formula	symmetry	functional	cohesive energy [eV/atom]
Ir5GeSb	P4/mmm, #123	ML-r²SCAN	5.98
Au2CSe3	Imma	ML-r²SCAN+rVV10	3.78